Predictions of a model fitted to DFT (not simulated directly).

Rb3Mn2PaO8 in C2, monoclinic; ML-r2SCAN+U and HSE06; static dielectric constant 12
Li2TiSi2O7 in P-1; ML-r2SCAN (remark: without LO-TO splitting); highest optical phonon frequency at Γ 1083 cm^-1